To the reader: each result here is what a machine-learned model estimates the named functional would give, not a calculation or measurement. Some random noise has been added.

For a system consisting of Au on Zn's site next to Pd on Zn's site in zinc-blende ZnSe (F-43m), the estimated HSE06 hybrid DFT binding energy (positive if they attract) (between neutral defects) is 2.2 eV.
The estimated r2SCAN meta-GGA functional places the dopant segregation energy (best interface site relative to the semiconductor interior, negative if the interface is preferred) for the magnesium-on-Ge substitution located at the germanium(100)/titanium diboride boundary (remark: an idealized interface) at -2.33 eV.
We consider one hafnium atom in an interstitial position at the interface that germanium(100) forms with Hf5Si3 (remark: an idealized interface), for which the estimated r2SCAN meta-GGA segregation energy per dopant atom is -3.3 eV.
Estimated work of separation (relaxed separated slabs minus the joined interface, per unit area, with the impurity on its preferred side) for silver(001) in contact with C40-structured tantalum disilicide (11-21) across an interface containing fluorine at a dose of 7.8e14 cm^-2 (remark: not checked against measurements) (estimated r2SCAN meta-GGA): 0.55 J m⁻².
The film-substrate work of separation (including relaxation, with the impurity remaining on the surface where it is more stable) that estimated r2SCAN meta-GGA assigns to gold(001) deposited over chlorine impurities at 6.8e14 cm⁻² on C-terminated tungsten carbide-structured tungsten carbide (0001) (remark: not checked against measurements) is about 0.6 J m⁻².
System: nickel monoaluminide (110) deposited over a sheet density of 1.2e15 nitrogen atoms per cm² on FeB-structured titanium monoboride (101) (remark: not checked against measurements); functional: estimated r2SCAN meta-GGA; film-substrate work of separation (including relaxation, with the impurity remaining on the surface where it is more stable): about 2.17 J m⁻².
If estimated HSE06 hybrid DFT is used for interstitial Mn next to interstitial S in zinc-blende SiGe (F-43m, an ordered alloy), the resulting Eb (neutral defects, positive means attraction) is 0.9 eV.
Estimated r2SCAN+rVV10 predicts the interfacial work of separation for osmium(0001) on rhenium diboride-structured rhenium diboride (11-20) with 10.7 oxygen atoms per square nanometre trapped beneath the film (remark: this method has passed no lab check, and failed one on pairs that react) to be 2.2 J m⁻².
Here the segregation energy (final minus initial energy as the dopant leaves the semiconductor interior for the best interface site) for interstitial lithium where erbium bismuthide (relaxed from COD 1539423) meets silicon(110) (remark: an idealized interface) is given by estimated r2SCAN meta-GGA as -0.7 eV.
Result for the gold(111)/Ti-terminated 211 MAX-structured Ti2SC(0001) boundary decorated with oxygen impurities at 1.3e15 cm⁻² (remark: this method has passed no lab check, and failed one on pairs that react), estimated r2SCAN+rVV10 level, work of separation after relaxation: 0.31 J m⁻².
Our estimated r2SCAN meta-GGA estimate of the interfacial work of separation (both surfaces relaxed, impurity retained by the one that binds it more strongly) for silver(001) on titanium disilicide (111) (C49 type) with fluorine at 0.38 monolayer coverage trapped beneath the film (remark: not checked against measurements) is about 0.5 J m⁻².
The estimated r2SCAN meta-GGA result for the dopant segregation energy (positive if the dopant prefers the semiconductor interior to every interface site) of a single copper interstitial at the amorphous Y0.8Al0.2O1.5/silicon(100) interface (remark: an idealized interface; a learned potential made the glass) is -1.1 eV.
